Machine-learning estimates, not calculations

Compound	Space group	System	Theory	Remark	Result
HfO4Zr	Pc	W_Hf–Zn_Hf, alloy with ordered site occupancy	ML-estimated HSE06	shallow levels aren't counted	(1-/0) defect level below the bottom of the conduction band 2.08 eV
ferroelectric orthorhombic HfO2	-	N_O–Si_O	ML-predicted HSE06	-	Eb (energy released on pairing) for N_O^1- + Si_O^4+ -> (N_O–Si_O)^3+ 2.55 eV
beta-Ga2O3	-	Se_O–C_i	surrogate HSE06	-	Eb (energy released on pairing) for Fermi level at the host's own trapped hole's level -1.71 eV
monoclinic O2Zr	P21/c	Cl_O–Mn_Zr	ML-estimated HSE06	-	Eb (energy released on pairing) for neutral defects 3.92 eV
zinc-blende AsGa	F-43m	vacancy-mediated C diffusion on the As sublattice, 2- charge state	ML-predicted r2SCAN	-	migration barrier 2.6 eV
β-Si3N4	P63/m	Be on Si's site next to In on Si's site	ML-predicted HSE06	shallow levels aren't counted	(1-/0) defect level above the top of the valence band 0.73 eV
rock-salt MgO	-	B_Mg–Co_i	ML-predicted HSE06	shallow levels aren't counted	(2-/1-) defect level above the top of the valence band 6.19 eV
θ-Al2O3	C2/m	interstitial Fe (Fe_i) diffusion, 2+ charge state	ML-estimated r2SCAN	-	migration barrier 0.52 eV
zinc-blende GaP	F-43m	Na_Ga–Na_Ga	estimated HSE06	shallow levels aren't counted	(1-/0) defect level above the top of the valence band 0.47 eV
bixbyite In2O3	Ia-3	C on O's site next to interstitial Co	ML-predicted HSE06	shallow levels aren't counted	(3+/5+) defect level above the top of the valence band 1.56 eV
tetragonal O3SrTi	I4/mcm	B_Sr–N_i	estimated HSE06	shallow levels aren't counted	(3+/4+) defect level above the top of the valence band 1.05 eV
orthorhombic N2OSi2	Cmc21	interstitial Hf (Hf_i) diffusion, 1+ charge state	estimated r2SCAN	-	migration barrier 1.07 eV
alpha-quartz O2Si	-	As_Si–Cu_i	surrogate HSE06	shallow levels aren't counted	(2+/3+) defect level below the bottom of the conduction band 7.39 eV
BN	P63/mmc	Nb migration by the interstitial mechanism, hexagonal, charge +1	surrogate HSE06	-	migration barrier 0.39 eV
4H-CSi	-	P_Si–Te_Si	ML-HSE06	shallow levels aren't counted	(1-/0) defect level above the top of the valence band 3.12 eV
2H-MoS2	P63/mmc	Ca_Mo–Hf_Mo	surrogate HSE06	shallow levels aren't counted	(2-/1-) defect level above the top of the valence band 0.7 eV
cubic O3Sc2	Ia-3	C_O–Te_O	ML-predicted HSE06	-	Eb (energy released on pairing) for C_O^2+ + Te_O^0 -> (C_O–Te_O)^2+ 1.91 eV
zinc-blende GaSb	F-43m	Mo on Ga's site next to Ta on Ga's site	ML-HSE06	shallow levels aren't counted	(0/1+) defect level above the top of the valence band 0.32 eV
anatase O2Ti	-	V_O–C_i	ML-HSE06	-	Eb (energy released on pairing) for EF at midgap -0.52 eV
diamond-cubic Ge	Fd-3m	N on Ge's site next to interstitial F	surrogate HSE06	shallow levels aren't counted	(2-/0) defect level below the bottom of the conduction band 0 eV
bulk 2H-Se2W	P63/mmc	interstitial H (H_i) diffusion, 1- charge state	surrogate r2SCAN	-	migration barrier 0.97 eV
diamond cubic Si	-	Au_Si–Cl_i	ML-HSE06	shallow levels aren't counted	(1-/0) defect level below the bottom of the conduction band 0.26 eV
wurtzite GaN	P63mc	Ba_Ga–Si_Ga	estimated HSE06	-	Eb (energy released on pairing) for EF at midgap 0.78 eV
GeO2	P42/mnm	Fe migration by the interstitial mechanism, rutile, charge +3	ML-estimated HSE06	-	migration barrier 0.93 eV